Neural-network predictions for known or invented materials (not simulated directly):

Tl₂InI₃O₉ (P1) | ML-r²SCAN+rVV10 | zero-point vibrational energy (ZPVE) 52.8 meV per atom
Er₂O₂(SeO₄) (I4₁/acd) | ML-r²SCAN+rVV10 | zero-point vibrational energy (ZPVE) 69.8 meV per atom
Zn2Ti3O8 (Cmc21) | ML-DFT-r2SCAN | zero-point vibrational energy (ZPVE) 68.3 meV per atom
ZnTi₂O₂(PO₄)₂ (P2₁/c) | ML-DFT-r2SCAN | zero-point vibrational energy (ZPVE) 89 meV per atom
CuMgGeTe4 (I-4) | ML-r²SCAN+rVV10 | zero-point vibrational energy (ZPVE) 24.4 meV per atom
Ba2Na2MgO5 (P-1) | ML-DFT-r2SCAN | zero-point vibrational energy (ZPVE) 47.6 meV per atom
Ba2ScLaS5 (Cmc21) | ML-r²SCAN+rVV10 | zero-point vibrational energy (ZPVE) 32.2 meV per atom
Mg₂ZnTe₃ (Pnnm) | ML-r²SCAN+rVV10 | zero-point vibrational energy (ZPVE) 27.2 meV per atom
NaSrAlCdO₄ (C2) | ML-DFT-r2SCAN | zero-point vibrational energy (ZPVE) 59.6 meV per atom
PrHfGeO₅ (P1̄) | ML-r²SCAN+U | zero-point vibrational energy (ZPVE) 63.3 meV per atom
GeF₄ (I4̄) | ML-r²SCAN+rVV10 | zero-point vibrational energy (ZPVE) 61.3 meV per atom
PoS₃ (P2₁/m) | ML-r²SCAN+rVV10 | zero-point vibrational energy (ZPVE) 33.6 meV per atom